The numbers that follow are not calculations or measurements: all are machine-learned estimates of what the specified method would give. Some random noise has been added.

Surrogate r²SCAN+rVV10 | Pt(111) bonded to antifluorite-type Li₂O(111) with hydrogen at 2/3 monolayer coverage in between (remark: this method failed a lab check: a work of adhesion's change between two substrates) | interfacial work of separation (both surfaces relaxed, impurity retained by the one that binds it more strongly) | 1.16 J/m^2
The relaxed work of separation (cost per unit area of detaching the film, with the impurity on the more favourable face) obtained with surrogate r2SCAN meta-GGA for Pd(111) deposited over 1.4e15 atoms/cm² of zirconium on rhombohedral MoB2-type MoB₂(10-14) (remark: not checked against measurements) is 4.2 J/m^2.
For the interfacial work of separation for Bi(0001) on molybdenum disilicide-type MoSi₂(110) with 7.3 atoms of hydrogen per square nanometre between them (remark: this method has passed no lab check, and failed one on pairs that react), the surrogate r²SCAN+rVV10 value is 0.5 J/m^2.
Within the surrogate r²SCAN+rVV10 approximation, the relaxed separation work (lower of the values for leaving the impurity on the film or on the substrate) for a film of La(111) on Al-terminated 312 MAX-type Ti₃AlC₂(0001) with 4.7 boron atoms per square nanometre at the interface (remark: this method has passed no lab check, and failed one on pairs that react) takes the value 2.2 J/m^2.
For rock salt-type VC(001) covered first with a sheet density of 9.3e14 boron atoms per cm² and then with In(101) (remark: this method has passed no lab check, and failed one on pairs that react), the relaxed work of separation at the surrogate r²SCAN+rVV10 level of theory is 1.6 J/m^2.
According to surrogate r2SCAN meta-GGA, the relaxed separation work for the Cu(111)/HfO₂(111) (baddeleyite type) interface with 6.2 atoms of aluminum per square nanometre (remark: not checked against measurements) equals 1.10 J/m^2.
For rutile-type OsO₂(110) coated with TiN(001), with carbon at a coverage of 0.20 ML at the boundary (remark: this method has passed no lab check, and failed one on pairs that react), we find the surrogate r²SCAN+rVV10 film-substrate work of separation (including relaxation, with the impurity remaining on the surface where it is more stable) to be 3.0 J/m^2.
Using surrogate r2SCAN meta-GGA, we find that the work of separation (relaxed, with the impurity staying on whichever surface gives the lower energy) for Fe(110)/O-terminated delafossite-type PdCoO₂(0001) with an amount of manganese equivalent to 0.42 ML between film and substrate (remark: not checked against measurements) is about 3.23 J/m^2.
The surrogate r2SCAN meta-GGA prediction for the relaxed work of separation (impurity left on the energetically preferred surface) of the Pt(001)/fluorite-type SrF₂(111) interface with fluorine at a coverage of 0.67 ML (remark: not checked against measurements) is 0.3 J/m^2.
In the surrogate r2SCAN meta-GGA description of Rh(001) on orthorhombic perovskite-type LaScO₃(100) with oxygen at 14.2 atoms per nm² between them (remark: not checked against measurements), the film-substrate work of separation (including relaxation, with the impurity remaining on the surface where it is more stable) is 0.9 J/m^2.
The short answer is that the surrogate r²SCAN+rVV10 work of separation (relaxed separated slabs minus the joined interface, per unit area, with the impurity on its preferred side) for the Au(111)-on-Nb-terminated aluminium diboride-type NbB₂(0001) interface carrying sulfur at an areal density of 6.0 nm^-2 (remark: this method has passed no lab check, and failed one on pairs that react) is 1.4 J/m^2.
If you need the separation energy per unit area (after relaxation, impurity kept on the side that minimizes the energy) for the Al(111)/rutile-type MgF₂(110) boundary decorated with an amount of hydrogen equivalent to 0.83 ML (remark: this method failed a lab check: a work of adhesion's change between two substrates), surrogate r²SCAN+rVV10 gives 0.4 J/m^2.
Turning to a layer of Ru(0001) on a substrate of TiO₂(110) (rutile type) with 10.5 atoms/nm² of hydrogen sandwiched between them (remark: this method failed a lab check: a work of adhesion's change between two substrates), the surrogate r²SCAN+rVV10 relaxed separation work amounts to 1.0 J/m^2.
